Machine-learning estimates, not calculations

We ran estimated HSE06 on S at a Si site paired with a Cr_i interstitial in silicon (remark: shallow levels aren't counted) and found that its +1/0 thermodynamic level (from VBM) is 0.97 eV.

When an interstitial Fe atom and the Hf-on-Sc substitution side by side in C-type Sc2O3 is calculated with ML-estimated HSE06 (remark: shallow levels aren't counted), the +3/+2 ionization level above the VBM is 2.24 eV.

When Te on O's site next to a vacancy of In in bixbyite In2O3 in Ia-3 is calculated with estimated HSE06 (remark: shallow levels aren't counted), the transition level above valence band (+1/0) is 2.33 eV.

We ran ML-predicted HSE06 on lanthanum at a silicon site beside germanium replacing a silicon atom in β-Si3N4 (remark: shallow levels aren't counted) and found that its -1/-4 thermodynamic level (from VBM) is 5.56 eV.

We ran ML-predicted HSE06 on P substituting for Si beside Ag at a C site in 4H-SiC (remark: shallow levels aren't counted) and found that its -1/-2 level relative to the VBM is 2.28 eV.

When a vacancy of O next to interstitial Mn in wurtzite ZnO is calculated with estimated HSE06 (remark: shallow levels aren't counted), the transition level above valence band (+4/+3) is 0.43 eV.

We ran surrogate HSE06 on carbon on the indium site paired with a zirconium atom occupying an indium site in zinc-blende InP in F-43m (remark: shallow levels aren't counted) and found that its transition level above valence band (+2/0) is 0.96 eV.

We ran surrogate HSE06 on Mg on B's site next to Sc on B's site in zinc-blende BN (remark: shallow levels aren't counted) and found that its 0/-1 thermodynamic level (from VBM) is 1.15 eV.

We ran surrogate HSE06 on the Cd_W-Mg_W complex in 2H-WSe2 in P63/mmc (remark: shallow levels aren't counted) and found that its energy of the 0/-1 transition above the valence band top is 0.52 eV.

We ran surrogate HSE06 on Ti on the Zn sublattice adjacent to one In atom in place of a host O atom in InGaZnO4 in P2/m (an ordered alloy) (remark: shallow levels aren't counted) and found that its transition level above valence band (+3/+1) is 1.46 eV.

We ran ML-estimated HSE06 on the Mn_Ga-W_Ga pair in zinc-blende GaAs in F-43m (remark: shallow levels aren't counted) and found that its ε(+2/+1) above the valence band maximum is 0.23 eV.

We ran estimated HSE06 on a complex of magnesium at a titanium site and substitutional manganese on the titanium sublattice in tetragonal SrTiO3 (remark: shallow levels aren't counted) and found that its location of ε(0/-1) above the valence band edge is 0.82 eV.

When a nearest-neighbor pair of a F_i interstitial and Re replacing a Hf atom in HfZrO4 in Pc (an ordered alloy) is calculated with surrogate HSE06 (remark: shallow levels aren't counted), the -3/-4 level relative to the VBM is 5.13 eV.

When a Mg atom occupying a Si site next to Sb substituting for Si in α-quartz SiO2 is calculated with ML-estimated HSE06 (remark: shallow levels aren't counted), the position of the -1/-3 level above the VBM is 6.53 eV.

When substitutional F on the O site as a nearest neighbour of a single Re atom replacing Zr in monoclinic ZrO2 is calculated with estimated HSE06 (remark: shallow levels aren't counted), the (0/-1) level measured from the valence band maximum is 4.55 eV.

We ran ML-predicted HSE06 on the Li_Hf-Li_i complex in polar orthorhombic HfO2 (remark: shallow levels aren't counted) and found that its thermodynamic charge transition level (+1/0) from the valence band is 0.91 eV.

When a single C atom replacing Al adjacent to one N atom in an interstitial position in rhombohedral LaAlO3 is calculated with ML-predicted HSE06 (remark: shallow levels aren't counted), the +4/+3 thermodynamic level (from VBM) is 0.86 eV.

When an extra Co atom between lattice sites directly beside Ni at a site normally held by Ti in rutile TiO2 in P42/mnm is calculated with estimated HSE06 (remark: shallow levels aren't counted), the (0/-1) level measured from the valence band maximum is 2.47 eV.

We ran estimated HSE06 on Na on Mg's site next to interstitial Ni in rock-salt MgO (remark: shallow levels aren't counted) and found that its thermodynamic charge transition level (+1/0) from the valence band is 2.71 eV.

When La on Al's site next to Na on Al's site in alpha-Al2O3 is calculated with estimated HSE06 (remark: shallow levels aren't counted), the transition level above valence band (+1/0) is 0.85 eV.

We ran ML-HSE06 on a single Co interstitial adjacent to the La vacancy in hexagonal La2O3 (remark: shallow levels aren't counted) and found that its E(+2/0) − E_VBM is 1.14 eV.

When a vacant N site beside P replacing a N atom in wurtzite AlN is calculated with surrogate HSE06 (remark: shallow levels aren't counted), the ε(+1/0) above the valence band maximum is 3.97 eV.

We ran estimated HSE06 on the nearest-neighbour configuration of F at an interstitial site and one Ge atom in place of a host C atom in diamond (remark: shallow levels aren't counted) and found that its ε(0/-1) above the valence band maximum is 0.68 eV.

When one Co atom in an interstitial position and the Se_Zn substitutional defect side by side in zinc-blende ZnSe is calculated with ML-predicted HSE06 (remark: shallow levels aren't counted), the +2/+1 thermodynamic level (from VBM) is 0.26 eV.